crystal, symmetry, method, remark, maximum zone-center phonon frequency (no LO-TO splitting) [cm⁻¹]
CoAlLa2O6, "P2_1/c, No. 14", ML-r2SCAN+U, without LO-TO splitting, 745
Fe8Cu4Si12Ag9, "Immm, No. 71", ML-r2SCAN meta-GGA, without LO-TO splitting, 438
BaNa2GeO3S, C2/c, ML-r2SCAN+rVV10, without LO-TO splitting, 764
InSiPS, "Cmc2_1, No. 36", ML-r2SCAN+rVV10, without LO-TO splitting, 529